Estimates, from a fitted model

# ML-estimated Debye temperature [K]; ML-estimated melting point [K]
Pd3Ge2S2 240 969
Mn$_3$SbGe 290 1143
Ti$_{0.96}$Zr$_{0.04}$ 390 1783
PbO$_{1.918}$S$_{0.05}$ 260 1237
Mn$_{10}$Eu$_3$Sr$_2$As$_6$P$_4$ 280 1504
ErC2Si2 540 2298
Co$_3$LuHS$_5$ 300 1267
PtGaSr 190 1384
Sn$_{0.9}$In$_{0.1}$ (I4$_1$/amd) 170 483